Task: estimate the ML-r²SCAN+rVV10 result for amorphous Hf48Al34Nb18 oxide (remark: a learned potential made the glass).
Answer: density ρ 6.8 g/cm³

Q: What does ML-r²SCAN give for a-Co<sub>0.58</sub>Au<sub>0.32</sub>N<sub>0.1</sub> (remark: a learned potential made the glass)?
A: The density ρ is 12.0 g/cm³.

Q: What does ML-r²SCAN+rVV10 give for amorphous Hf67Si33 oxynitride with 8% N (remark: a learned potential made the glass)?
A: The density ρ is 7.2 g/cm³.

Task: estimate the ML-r²SCAN+rVV10 result for a-Te<sub>0.83</sub>As<sub>0.15</sub>Ge<sub>0.02</sub> (remark: a learned potential made the glass).
Answer: density ρ 5.6 g/cm³

Task: estimate the ML-r²SCAN result for a-B<sub>0.73</sub>Pd<sub>0.27</sub> (remark: a learned potential made the glass).
Answer: density ρ 6.7 g/cm³

Q: What does ML-r²SCAN+rVV10 give for amorphous bismuth oxynitride (BiO<sub>0.261</sub>N<sub>0.826</sub>) (remark: a learned potential made the glass)?
A: The density ρ is 7.8 g/cm³.

Task: estimate the ML-r²SCAN+rVV10 result for a-Ti<sub>0.66</sub>W<sub>0.19</sub>Nb<sub>0.15</sub>O<sub>2.27</sub> (remark: a learned potential made the glass).
Answer: density ρ 4.6 g/cm³

Q: What does ML-r²SCAN+rVV10 give for amorphous hafnium silicon tungsten oxynitride (Hf<sub>0.6</sub>Si<sub>0.29</sub>W<sub>0.11</sub>O<sub>0.844</sub>N<sub>0.844</sub>) (remark: a learned potential made the glass)?
A: The density ρ is 8.0 g/cm³.

Q: What does ML-r²SCAN give for amorphous Co<sub>0.7</sub>B<sub>0.22</sub>Zr<sub>0.08</sub> alloy (remark: a learned potential made the glass)?
A: The density ρ is 8.1 g/cm³.

Task: estimate the ML-r²SCAN+rVV10 result for a-Zr<sub>0.58</sub>La<sub>0.37</sub>Te<sub>0.05</sub>O<sub>1.81</sub> (remark: a learned potential made the glass).
Answer: density ρ 5.8 g/cm³

Task: estimate the ML-r²SCAN+rVV10 result for amorphous Nb80Hf11Mo9 oxide (remark: a learned potential made the glass).
Answer: density ρ 4.6 g/cm³

Task: estimate the ML-r²SCAN+rVV10 result for a-Se<sub>0.71</sub>In<sub>0.22</sub>Sn<sub>0.07</sub> (remark: a learned potential made the glass).
Answer: density ρ 5.2 g/cm³